Approximate values: calculated results with some random noise added.

We report the approximate dielectric-dependent hybrid+SOC valence band step from β-Al1.5In0.25Ga0.25O3 to β-Al1.25In0.5Ga0.25O3 for the β-Al1.25In0.5Ga0.25O3/β-Al1.5In0.25Ga0.25O3 interface, strained to β-Ga2O3 (001) (remark: this method failed a lab check: barrier for holes) as 0.08 eV.
The approximate r²SCAN+rVV10 with HSE06 band edges result for the conduction band step from Ag2SO4 to K2SiF6 of Fm-3m K2SiF6(111) on Fddd Ag2SO4(001) is 3.90 eV.
When the Zn0.5Cd0.5Te/CdS0.25Te0.75 interface, strained to CdTe (001) is treated with approximate HSE06+SOC, the valence band step from CdS0.25Te0.75 to Zn0.5Cd0.5Te is 0.00 eV.
Approximate HSE06 hybrid DFT (3−/1−) charge transition level below the CBM for Va(Sn) in tetragonal rutile SnO2 (remark: the host may rearrange around v_Sn(-1); v_Sn can rearrange into a lower defect): about 0.6 eV.
For a system consisting of P-3m1 ZrSe2(0001) on Ama2 Sr2GeSe4(010), the approximate r²SCAN+rVV10 with HSE06 band edges conduction band step from Sr2GeSe4 to ZrSe2 is -2.4 eV.
Modelling monolayer LaOI stacked on monolayer ZrNCl with approximate r²SCAN+rVV10 with HSE06 band edges, one finds that the conduction band step from ZrNCl to LaOI is 1.87 eV.
As for Mg in place of Ge or Si at the interface of Si0.75Ge0.25 on Si(001) (1.69×10¹⁴ per cm²) (remark: the alloy is an ordered stand-in), the segregation energy E_seg from the Si0.75Ge0.25 interior with approximate r2SCAN meta-GGA comes out at 0.08 eV.
Modelling a monoclinic YTaO4(010)/rhombohedral RbSmO2(10-14) stack (remark: 4f levels left out) with approximate r²SCAN+rVV10 with HSE06 band edges, one finds that the conduction band step from RbSmO2 to YTaO4 is about -0.40 eV.
The table lists the approximate r²SCAN with HSE06 band edges barrier height ΦBp for Pt7Cu on Si(001) (remark: this method failed its lab check) as 0.30 eV.
Next is a N(O)-Si(Al) pair in corundum (Al2O3), where approximate HSE06 hybrid DFT puts the association energy (neutral defects, isolated defects minus complex) at about 5.50 eV.
The entry for As for Ge in the film (site 24, with 7 Ti as neighbours) at a contact of amorphous Ti0.50(Si,Ge)0.50 on Si0.5Ge0.5, wide sample 6 records the approximate r²SCAN (VASP, relaxed, force limit: 0.01) ΦBn shift as about 0.03 eV.
Our approximate r²SCAN+rVV10 with HSE06 band edges estimate of the barrier height ΦBn for tetragonal FeNi(100) on a rhombohedral GeTe(11-20) substrate (remark: this method failed a lab check: a barrier's change between two metals on one substrate) is about 0.45 eV.
Question: For Sb substituting for Ge or Si at the Si/Si0.75Ge0.25(001) interface (1.66 x 10^14 cm^-2) (remark: the alloy is an ordered stand-in), what is the relative energy E_rel on an interior Si lattice site (main interface site taken as zero) in approximate r2SCAN meta-GGA? Answer: about 0.0 eV.
Question: For Nb4N5 on Ga2AsP(110) (remark: this method failed its lab check), what is the barrier height ΦBn in approximate r²SCAN with HSE06 band edges? Answer: about 1.31 eV.
As for β-AlGaO3/β-Al1.5In0.5O3 on β-AlGaO3(010) (remark: this method failed a lab check: barrier for holes), the valence band step from β-Al1.5In0.5O3 to β-AlGaO3 with approximate dielectric-dependent hybrid+SOC comes out at about 0.41 eV.
For a CaBi2 contact on Si(100) (remark: this method failed its lab check), the approximate r²SCAN with HSE06 band edges barrier height ΦBp is 0.57 eV.
What does approximate r²SCAN+rVV10 with HSE06 band edges give for the conduction band step from La2O2Se to AuBr of a P-AuBr(001)/trigonal La2O2Se(01-11) stack? -1.5 eV.
